Within ML-r²SCAN+rVV10, glassy (Al2O3)0.281(SiO2)0.561(Nb2O5)0.158 (remark: a learned potential made the glass) is found to have a density of 3.03 g cm⁻³. Within ML-r²SCAN+rVV10, Ba2SrGeN (No. 123) is found to have a G of 25.5 GPa.